# Estimates from a network trained on simulations for real and hypothetical materials (not calculations)

Calculations on tetragonal MnCrZrO6 (manganese chromium zirconium oxide) [P42nm, No. 102] with ML-r2SCAN+U yield a predicted smallest valence-to-conduction band separation at the same k-point of 0.5 eV. Calculations on trigonal Pr2Hf3O9 (praseodymium hafnium oxide) [P-3c1, No. 165] with ML-hybrid DFT (HSE06) (remark: 4f levels left out) yield a predicted smallest valence-to-conduction band separation at the same k-point of 5.7 eV.